Estimated by a model fitted to DFT

We ran estimated HSE06 on arsenic hopping between interstitial positions in 4H-silicon carbide (1+ charge state) and found that its migration barrier is 2.31 eV. When diffusion of oxygen-site phosphorus via oxygen vacancies in zircon-type hafnium silicate (1+ charge state) is calculated with estimated r²SCAN, the migration barrier is 2.61 eV. When As on Si's site next to interstitial Na in α-quartz SiO2 (P3221) is calculated with surrogate HSE06, the binding energy (positive if they attract) (As_Si(+1) + Na_i(+1) → As_Si–Na_i(+2)) is -1.27 eV. When a pair made of a gallium-site vacancy and a potassium atom occupying a zinc lattice site in monoclinic IGZO (P2/m) (ordered mixed crystal) is calculated with ML-predicted HSE06 (remark: shallow levels aren't counted), the transition level above valence band (0/-1) is 1.31 eV. We ran ML-estimated r²SCAN on platinum hopping between interstitial positions in zinc-blende gallium antimonide (neutral charge state) and found that its migration barrier is 0.51 eV. When B on La's site next to C on O's site in hexagonal La2O3 (P-3m1) is calculated with estimated HSE06 (remark: shallow levels aren't counted), the transition level above valence band (0/-1) is 3.42 eV. We ran estimated r²SCAN on diffusion of oxygen-site nitrogen via oxygen vacancies in rhombohedral lithium tantalate (1- charge state) and found that its migration barrier is 3.19 eV. When a pair made of a nitrogen atom occupying an oxygen lattice site and an indium atom occupying an yttrium lattice site in cubic yttria (Ia$\bar{3}$) is calculated with estimated HSE06 (remark: shallow levels aren't counted), the transition level below conduction band (-1/-2) is 0.09 eV. We ran surrogate HSE06 on a pair made of a sodium interstitial defect and a calcium atom occupying an indium lattice site in c-indium(III) oxide (remark: shallow levels aren't counted) and found that its transition level above valence band (+1/0) is 0.32 eV. We ran ML-predicted HSE06 on a pair made of a molybdenum atom occupying a hafnium lattice site and a barium atom occupying a hafnium lattice site in baddeleyite-type hafnia (remark: shallow levels aren't counted) and found that its transition level above valence band (-1/-2) is 3.77 eV. We ran estimated r²SCAN on diffusion of boron-site calcium via boron vacancies in zinc-blende boron arsenide (neutral charge state) and found that its migration barrier is 3.68 eV. When a pair made of a vanadium interstitial defect and an indium substitutional in diamond cubic silicon is calculated with estimated HSE06 (remark: shallow levels aren't counted), the transition level above valence band (+1/0) is 0.85 eV. When Pt migration by the interstitial mechanism in CdTe (F-43m) (zinc-blende, charge 0) is calculated with ML-predicted r²SCAN, the migration barrier is 0.59 eV. When a pair made of a chromium interstitial defect and a magnesium atom occupying a titanium lattice site in anatase titanium dioxide (I4$_1$/amd) is calculated with surrogate HSE06, the binding energy (positive if they attract) (Mg_Ti(-2) + Cr_i(+4) → Mg_Ti–Cr_i(+2)) is 1.42 eV. We ran ML-estimated r²SCAN on Ar migration by the interstitial mechanism in ZnO (P63mc) (wurtzite, charge 0) and found that its migration barrier is 0.84 eV. When C on Al's site next to a vacancy of Al in rhombohedral LaAlO3 (R-3c) is calculated with surrogate HSE06, the binding energy (positive if they attract) (between neutral defects) is 4.78 eV. When arsenic hopping between interstitial positions in zircon-type ZrSiO$_4$ (3+ charge state) is calculated with ML-estimated r²SCAN, the migration barrier is 1.29 eV. We ran ML-HSE06 on a pair made of a fluorine interstitial defect and a magnesium atom occupying a hafnium lattice site in monoclinic ordered Hf$_{0.5}$Zr$_{0.5}$O$_2$ (Pc) (ordered mixed crystal) (remark: shallow levels aren't counted) and found that its transition level above valence band (-1/-3) is 1.81 eV. We ran ML-estimated HSE06 on arsenic hopping between interstitial positions in monoclinic zirconium dioxide (3+ charge state) and found that its migration barrier is 3.03 eV. When a pair made of a titanium atom occupying an aluminum lattice site and an arsenic atom occupying a nitrogen lattice site in wurtzite aluminum nitride (P6$_3$mc) is calculated with ML-HSE06, the binding energy (positive if they attract) (between neutral defects) is 0.49 eV. We ran estimated HSE06 on a pair made of a lithium interstitial defect and interstitial copper in cuprite copper(I) oxide and found that its binding energy (positive if they attract) (between neutral defects) is 0.95 eV. When a pair made of an oxygen interstitial defect and an oxygen atom occupying a sulfur lattice site in 2H-molybdenum disulphide (P6$_3$/mmc) is calculated with ML-predicted HSE06, the binding energy (positive if they attract) (between neutral defects) is 0.44 eV. We ran ML-r²SCAN on diffusion of titanium-site zinc via titanium vacancies in rock-salt titanium carbide and found that its migration barrier is 4.72 eV. When a pair made of a nickel interstitial defect and a sodium interstitial defect in orthorhombic disilicon dinitride oxide (Cmc2$_1$) is calculated with estimated HSE06 (remark: shallow levels aren't counted), the transition level below conduction band (+2/+1) is 5.06 eV. We ran ML-estimated HSE06 on a pair made of an indium atom occupying a tin lattice site and an indium atom occupying a tin lattice site in rutile tin dioxide (P4$_2$/mnm) (remark: shallow levels aren't counted) and found that its transition level above valence band (+1/0) is 0.13 eV. We ran surrogate HSE06 on a pair made of a manganese interstitial defect and a phosphorus atom occupying a boron lattice site in h-boron nitride (P6$_3$/mmc) and found that its binding energy (positive if they attract) (P_B(+2) + Mn_i(+2) → P_B–Mn_i(+4)) is -3 eV. We ran ML-HSE06 on a pair made of a zirconium atom occupying a tin lattice site and an arsenic atom occupying a tin lattice site in alpha-tin monoxide and found that its binding energy (positive if they attract) (Fermi level at the valence band's top) is 0.11 eV. When a pair made of a carbon interstitial defect and an arsenic atom occupying a germanium lattice site in zinc-blende Si$_{0.5}$Ge$_{0.5}$ (ordered mixed crystal) is calculated with surrogate HSE06 (remark: shallow levels aren't counted), the transition level above valence band (0/-1) is 0.59 eV. When a pair made of an indium-site vacancy and a strontium atom occupying a gallium lattice site in CuAu-I ordered In$_{0.5}$Ga$_{0.5}$As (P$\bar{4}$m2) (ordered mixed crystal) is calculated with ML-HSE06 (remark: shallow levels aren't counted), the transition level below conduction band (0/-1) is 0.26 eV. When a pair made of a silicon atom occupying a gallium lattice site and a molybdenum atom occupying a gallium lattice site in beta-gallium(III) oxide is calculated with ML-predicted HSE06, the binding energy (positive if they attract) (Mo_Ga(+2) + Si_Ga(+1) → Mo_Ga–Si_Ga(+3)) is -0.62 eV. We ran ML-predicted HSE06 on a pair made of a calcium atom occupying a germanium lattice site and an arsenic atom occupying a germanium lattice site in rutile germania (P4$_2$/mnm) (remark: shallow levels aren't counted) and found that its transition level above valence band (0/-1) is 0.99 eV. When a pair made of an iron interstitial defect and a magnesium atom occupying an aluminum lattice site in alpha-aluminum oxide is calculated with estimated HSE06 (remark: shallow levels aren't counted), the transition level above valence band (0/-1) is 5.49 eV.